A fitted model's guesses for known or invented materials (not simulated directly):

Task: estimate the ML-r²SCAN result for the (211) surface of La3GeC (Pm-3m).
Answer: surface energy σ 0.82 J/m2

Task: estimate the ML-GGA-PBEsol result for YCo$_9$Si$_2$ (001) (I4$_1$/amd).
Answer: surface energy σ 2.56 J/m2

Task: estimate the ML-r²SCAN result for amorphous Si51B19Al15Zr15 oxide (remark: a learned potential made the glass).
Answer: static k value 5.63

Task: estimate the ML-r2SCAN+rVV10 result for amorphous Si85Zr15 oxynitride with 72% N (remark: a learned potential made the glass).
Answer: modulus of elasticity 188 GPa

Task: estimate the ML-r²SCAN result for a dilute W solute in Ag (Fm-3m).
Answer: ΔH$_{sol}$ (elemental solute reference) 3.40 eV

Task: estimate the ML model of the study of adsorption in HSE06 (starting from r2SCAN's structures) result for InHf$_2$S$_4$ (010) (Cmcm).
Answer: HSE06-calculated sulfur adsorption energy ΔE_S 0.13 eV

Q: What does ML-r²SCAN give for an amorphous SiO$_2$–HfO$_2$ dielectric stack incorporating a layer of P–Mg–O with cation fractions of 75% P and 25% Mg (remark: a learned potential made the glass; this method failed a lab check; the HfO2 is largely crystalline)?
A: The gate threshold voltage shift is -0.414 V.

Task: estimate the ML-r²SCAN result for NaCa$_2$Cl$_5$ (P4$_2$/nnm).
Answer: formation enthalpy -2.56 eV per atom